Estimates, from a fitted model

For each compound: ML-estimated coefficient of linear thermal expansion [10⁻⁶/K]; ML-estimated volume per atom [Å³]; ML-estimated fusion temperature [K]
Lu2Be3Si6O18 | 2.2 11.58 1987
SbHO2 | 18.5 13.56 680
RbPF6 (rubidium hexafluorophosphate) | 35.0 15.03 461
GaGe3NO | 7.2 17.16 1115
Zn0.22Co0.78CrNiFe | 13.5 11.83 1417
Mg0.97Al0.03B2 | 7.0 9.71 1989
Cmcm Ga2GeO5 | 7.0 11.58 1738
LiCrSn2S6 | 14.0 20.3 1176